ML-HSE gives BiCrO4 (space group Fddd, orthorhombic) a predicted least direct gap of 1.6 eV.

ML-HSE gives Ba2CaGe2O5Br4 (space group P4212) a predicted least direct gap of 5.2 eV.

ML-r²SCAN+U gives RaSn6O4 (space group Pnna) a predicted least direct gap of 1.0 eV.

ML-HSE predicts that Ag2BaP2Sr (space group P-3m1, trigonal) has a predicted least direct gap of 1.1 eV.

ML-HSE predicts that Cu9Cd3GeSb3Se13 (space group R3) has a predicted least direct gap of 1.3 eV.

ML-r²SCAN+rVV10 gives YbGaO3 (space group P63cm) a predicted least direct gap of 0.8 eV.

ML-HSE predicts that o-CsCu5S3 has a predicted least direct gap of 1.2 eV.

ML-r²SCAN+rVV10 gives C22H24Sr2N10O12S2 (space group P-1, triclinic) a predicted least direct gap of 3.1 eV.

ML-r²SCAN+rVV10 predicts that CaN9Na7O7Si8 (space group P1, triclinic) has a predicted least direct gap of 4.1 eV.

ML-r²SCAN predicts that NbO8TlV2 (space group Pnma, orthorhombic) has a predicted least direct gap of 2.9 eV.

ML-HSE gives FGaH2O2 (space group P21/m, monoclinic) a predicted least direct gap of 6.0 eV.

ML-HSE gives CrP2S8 (space group C2/c, monoclinic) a predicted least direct gap of 1.1 eV.

ML-r²SCAN+rVV10 gives Ga4In2Mg3Te12 (space group Pc, monoclinic) a predicted least direct gap of 1.4 eV.

ML-HSE gives C16H14F2O3 (space group P21, monoclinic) a predicted least direct gap of 4.1 eV.

ML-r²SCAN+rVV10 gives Hf3ScH4C6N7 (space group P-1, triclinic) a predicted least direct gap of 2.4 eV.

ML-r²SCAN predicts that Ba2Ga6S3O20 (space group Pbca) has a predicted least direct gap of 4.4 eV.

ML-HSE gives Li2CrSi4O10 (space group P-1) a predicted least direct gap of 4.2 eV.

ML-r²SCAN+rVV10 predicts that LiScTe2 (space group R-3m, rhombohedral) has a predicted least direct gap of 1.7 eV.

ML-HSE predicts that As7BrSr2 (space group P21/m, monoclinic) has a predicted least direct gap of 1.8 eV.

ML-r²SCAN+U predicts that Cs2AlGaP4O14 (space group Pmn21) has a predicted least direct gap of 5.6 eV.

ML-HSE predicts that K2NaOsO6 (space group Cm) has a predicted least direct gap of 1.7 eV.

ML-HSE predicts that BaHf2MgS6 (space group C2/m, monoclinic) has a predicted least direct gap of 2.9 eV.

ML-r²SCAN+U predicts that Ba2MgNpO6 (space group Fm-3m, cubic) has a predicted least direct gap of 2.6 eV.

ML-r²SCAN+rVV10 gives Al3VO7 (space group P63mc) a predicted least direct gap of 2.9 eV.